Machine-learning estimates, not calculations

Te migration by the interstitial mechanism in La2O3 in P-3m1 (hexagonal, charge -2) was studied in surrogate DFT-r2SCAN, where its migration barrier equals 0.99 eV.